According to ML-r2SCAN+rVV10, GaTe monolayer/NiSi<sub>2</sub>(110) has a work per unit area to rigidly separate the interface of 0.34 J/m2.
At the ML-r2SCAN+rVV10 level, Bi<sub>2</sub>Te<sub>3</sub> monolayer/As(0001) shows a work per unit area to rigidly separate the interface of 0.28 J/m2.